BaAlGa2Co2Ru [P21/m] by ML-r²SCAN → predicted band gap 0.00 eV